Estimates, from a fitted model

Columns: ML-estimated shear modulus [GPa]; ML-estimated formation enthalpy per atom [eV atom⁻¹]; ML-estimated θ_D [K]; ML-estimated polycrystalline bulk modulus [GPa]; ML-estimated highest phonon frequency [cm^-1]
Mn2AlAu2 38.4 -0.29 230 110 270
C0.25B0.75 184 -0.12 1446 230 1500
Ta2CuO6 (Pmn21) 80 -2.6 436 190 910
Al0.8Co5.82Rh0.5W0.88 108 -0.13 464 220 310
Ni4Sb6.75Sn5.25 42.8 -0.22 252 90 220
VBMo 181 -0.59 678 280 630
O(MnIn)6 41.1 -0.23 278 71 310
CaH4SeO6 16.9 -1.5 357 40 2500
Ti6GaSiC4 134 -0.9 729 170 690
Zr1.26Ni2Sn1.74 66 -0.61 346 140 250
NaNiTe3F15 15.4 -2.2 248 23 630
Fe2Pt 62 -0.15 290 170 250
SrV2F12 13.8 -3.0 276 22 810
Tb4CuS7 37.1 -2.0 290 79 360
GaRe3 (P63/mmc) 101 -0.06 298 280 240
Ba2TmZn3O7 51 -2.6 361 110 660
Tb3TiSb5 41.0 -1.0 243 75 220
LiCdAs (F-43m) 33.9 -0.55 299 52 260
Na0.98Ca0.032Al0.968Mg0.02Si2O6 85 -3.2 768 140 1100
Zr3SiC2 123 -1.0 595 170 610
KCaF3 28.1 -3.7 419 50 380
NaErGeO4 40.7 -2.8 400 90 810
SnB2W5 135 -0.13 368 290 570
FeMo2 94 0.05 426 260 320